HoNi₂B₂C in I4/mmm by ML-DFT-r2SCAN -> unscreened plasma frequency 4.79 eV
Pd₂As₂P in Ccc2 by ML-DFT-r2SCAN -> unscreened plasma frequency 3.55 eV
Y₈In₁₆PdPt₁₂Rh₃ in P4̄m2 by ML-DFT-r2SCAN -> unscreened plasma frequency 3.66 eV
Hf₃Mg₂Ag₂Au₃ in Cmmm by ML-DFT-r2SCAN -> unscreened plasma frequency 3.78 eV
Sc₃Zn₄Ru₃ in I4/m by ML-DFT-r2SCAN -> unscreened plasma frequency 2.96 eV
Zr₆PtPb in F4₁32 by ML-DFT-r2SCAN -> unscreened plasma frequency 2.12 eV
MgCu₂Sb₂ in P4̄m2 by ML-r2SCAN+rVV10 -> unscreened plasma frequency 5.35 eV
Ca₉La₂₁In₂Co₆N₈ in Cmmm by ML-DFT-r2SCAN -> unscreened plasma frequency 1.45 eV
Cu7RuV8O32 in C2/m by ML-DFT-r2SCAN -> unscreened plasma frequency 0.63 eV
Zr₂Ta₆Co₉N₃ in Ima2 by ML-r2SCAN, from the Fermi surface -> ⟨ωp⟩ 1.51 eV
Sm₅Ga₂Ni₂Bi₃Te₃ in P3m1 by ML-DFT-r2SCAN -> unscreened plasma frequency 1.20 eV
YCuGa₂ in Cmcm by ML-DFT-r2SCAN -> unscreened plasma frequency 4.50 eV
Ba₃Y₃Cu₃Ru in R3̄m by ML-DFT-r2SCAN -> unscreened plasma frequency 2.42 eV
Ti₂ZnN MAX phase by ML-DFT-r2SCAN -> unscreened plasma frequency 3.67 eV
Pt₃Sc₄Ge₄ in Immm by ML-DFT-r2SCAN -> unscreened plasma frequency 2.75 eV
MgScAl2Co8 in P4/mmm by ML-DFT-r2SCAN -> unscreened plasma frequency 4.25 eV
Ti4Fe2Si5 in Ibam by ML-DFT-r2SCAN -> unscreened plasma frequency 1.83 eV
Y8Be8Ga6SiGe in Pmmm by ML-DFT-r2SCAN -> Drude plasma frequency calculated with r2SCAN 3.17 eV
LiPtIn₂ in Fm3̄m by ML-DFT-r2SCAN -> unscreened plasma frequency 7.16 eV
Sc₅Zn₂Te₂ in Cmce by ML-DFT-r2SCAN -> unscreened plasma frequency 1.48 eV
Mg₅Zr₅Si₂Au₆ in Pmm2 by ML-DFT-r2SCAN -> unscreened plasma frequency 2.61 eV
Li₂ScUS₄ in P4mm by ML-DFT-r2SCAN -> unscreened plasma frequency 0.68 eV
Cr₂Pt₆B in Fm3̄m by ML-DFT-r2SCAN -> unscreened plasma frequency 3.83 eV
Fe3Cu2Ga2 in P-1 by ML-DFT-r2SCAN -> unscreened plasma frequency 5.15 eV
TiAl₅Zn₄Pd₅Pt₃ in P4/mbm by ML-DFT-r2SCAN -> unscreened plasma frequency 4.31 eV
ScNbNi₆ in P4/mmm by ML-DFT-r2SCAN -> unscreened plasma frequency 2.37 eV
Y8PtAg2 in C2/m by ML-DFT-r2SCAN -> unscreened plasma frequency 1.81 eV
Eu₅Nb₄O₁₅ in P3̄m1 by ML-DFT-r2SCAN -> unscreened plasma frequency 0.50 eV
Ti₂Cr₂C₃ in C2/m by ML-DFT-r2SCAN -> unscreened plasma frequency 2.58 eV
Zn₇Al in P6̄m2 by ML-DFT-r2SCAN -> unscreened plasma frequency 8.60 eV
Sr₂Mg₃GaAgPd in Pmm2 by ML-DFT-r2SCAN -> unscreened plasma frequency 4.16 eV
Mn₂Pt₉Cu in P4/mmm by ML-DFT-r2SCAN -> unscreened plasma frequency 5.08 eV